Output of a DFT surrogate for materials that may not exist (not simulated directly).

Calculations on Ba2ZnNi3TeO12 [Fm-3m] (at 300 K) with ML-r2SCAN+U yield a lattice thermal conductivity κ_pure of isotopically pure material of 4.6 W m⁻¹ K⁻¹. With ML-r2SCAN+U, we obtain for Ba7Ni2O9 [Cccm] (300 K) a lattice thermal conductivity κ_pure of isotopically pure material of 1.59 W m⁻¹ K⁻¹. Calculations on MgFe3O(PO4)3 [P2_1/m] (300 K) with ML-r2SCAN meta-GGA yield a lattice thermal conductivity κ_pure of isotopically pure material of 3.20 W m⁻¹ K⁻¹. Calculations on BaNi2(PO4)2 [P1] (at 300 K) with ML-r2SCAN+U yield a lattice thermal conductivity κ_pure of isotopically pure material of 2.87 W m⁻¹ K⁻¹. With ML-r2SCAN+rVV10, we obtain for InAl15C8S8 [C2] a directionally averaged lattice thermal conductivity κ_l at room temperature for a monoisotopic composition (Peierls–Boltzmann equation, r2SCAN) of 36 W m⁻¹ K⁻¹. Calculations on lutetium orthotantalate (LuTaO4) [P-1] with ML-r2SCAN meta-GGA yield a directionally averaged lattice thermal conductivity κ_l at room temperature for a monoisotopic composition (Peierls–Boltzmann equation, r2SCAN) of 5.1 W m⁻¹ K⁻¹. Calculations on Ba2UO2(AsO4)2 [P-1] with ML-r2SCAN meta-GGA yield a directionally averaged lattice thermal conductivity κ_l at room temperature for a monoisotopic composition (Peierls–Boltzmann equation, r2SCAN) of 1.16 W m⁻¹ K⁻¹. Calculations on Al2Ga2SnGeS2 [I-42d] (at 300 K) with ML-r2SCAN meta-GGA yield a lattice thermal conductivity κ_pure of isotopically pure material of 9.5 W m⁻¹ K⁻¹. Calculations on La15LuBi4Te2O36 [P6_422] (300 K) with ML-r2SCAN meta-GGA yield a lattice thermal conductivity κ_pure of isotopically pure material of 2.59 W m⁻¹ K⁻¹. With ML-r2SCAN+rVV10, we obtain for MgAl6SiAs8 [P-42m] (at 300 K) a lattice thermal conductivity κ_pure of isotopically pure material of 44 W m⁻¹ K⁻¹. Calculations on BaCo2PtSO9 [P312] (300 K) with ML-r2SCAN meta-GGA yield a lattice thermal conductivity κ_pure of isotopically pure material of 10.2 W m⁻¹ K⁻¹. Calculations on K2Lu3Fe2O10 [R3] with ML-r2SCAN meta-GGA yield a directionally averaged lattice thermal conductivity κ_l at room temperature for a monoisotopic composition (Peierls–Boltzmann equation, r2SCAN) of 2.94 W m⁻¹ K⁻¹. Calculations on BaH13C6N7O5 [P6_422] (300 K) with ML-r2SCAN+rVV10 yield a lattice thermal conductivity κ_pure of isotopically pure material of 1.47 W m⁻¹ K⁻¹. With ML-r2SCAN meta-GGA, we obtain for CuAlSiTe4 [I-4] (300 K) a lattice thermal conductivity κ_pure of isotopically pure material of 5.8 W m⁻¹ K⁻¹. With ML-r2SCAN meta-GGA, we obtain for Ba2XeO6 [Fm-3m] (300 K) a lattice thermal conductivity κ_pure of isotopically pure material of 2.30 W m⁻¹ K⁻¹. Calculations on Cs15Cu2AuI12 [C2/m] with ML-r2SCAN+rVV10 yield a directionally averaged lattice thermal conductivity κ_l at room temperature for a monoisotopic composition (Peierls–Boltzmann equation, r2SCAN) of 0.33 W m⁻¹ K⁻¹.